{"formula": "monoclinic La6BiAs2Te3", "sg": "#12", "xc": "ML-r²SCAN+rVV10", "lowest volume plasmon energy E_p [eV]": 1.2}
{"formula": "rhombohedral In3C", "sg": "#166", "xc": "ML-r²SCAN", "lowest volume plasmon energy E_p [eV]": 12.1}
{"formula": "orthorhombic YSc2Pt", "sg": "#63", "xc": "ML-r²SCAN", "lowest volume plasmon energy E_p [eV]": 12.3}
{"formula": "AlIr2Cd2B", "sg": "P4/mmm", "xc": "ML-r²SCAN", "lowest volume plasmon energy E_p [eV]": 15.0}
{"formula": "ScPt2", "sg": "Fd-3m", "xc": "ML-r²SCAN", "lowest volume plasmon energy E_p [eV]": 11.4}
{"formula": "tetragonal SrAg3Te", "sg": "#107", "xc": "ML-r²SCAN", "lowest volume plasmon energy E_p [eV]": 9.5}
{"formula": "rhombohedral Ca2Y2Ni9P3Ru4", "sg": "#160", "xc": "ML-r²SCAN", "lowest volume plasmon energy E_p [eV]": 15.6}
{"formula": "orthorhombic Sc18Si6BiP2", "sg": "#71", "xc": "ML-r²SCAN", "lowest volume plasmon energy E_p [eV]": 15.7}
{"formula": "CaZrMg2Ga2", "sg": "P4/mmm", "xc": "ML-r²SCAN", "lowest volume plasmon energy E_p [eV]": 13.1}
{"formula": "MgTa4Sn5", "sg": "P4/mmm", "xc": "ML-r²SCAN", "lowest volume plasmon energy E_p [eV]": 16.7}
{"formula": "tetragonal CePd2Ge2", "sg": "#139", "xc": "ML-r²SCAN", "lowest volume plasmon energy E_p [eV]": 14.0}
{"formula": "tetragonal Hf2RuPd", "sg": "#123", "xc": "ML-r²SCAN", "lowest volume plasmon energy E_p [eV]": 12.5}
{"formula": "cubic Ca9Si2Ni18Sb4", "sg": "#229", "xc": "ML-r²SCAN", "lowest volume plasmon energy E_p [eV]": 13.4}
{"formula": "Pd3Al", "sg": "R-3m", "xc": "ML-r²SCAN", "lowest volume plasmon energy E_p [eV]": 16.5}
{"formula": "monoclinic SrBa8Co2", "sg": "#12", "xc": "ML-r²SCAN", "lowest volume plasmon energy E_p [eV]": 6.5}
{"formula": "HfTl2Cr3Fe6", "sg": "I4mm", "xc": "ML-r²SCAN", "lowest volume plasmon energy E_p [eV]": 14.4}